Machine-learning estimates, not calculations

Task: estimate the ML-predicted HSE06 result for an O–S defect pair (OC–SSi) in 4H-silicon carbide.
Answer: binding energy of the complex for neutral pair from neutral constituents (positive if bound) 2.4 eV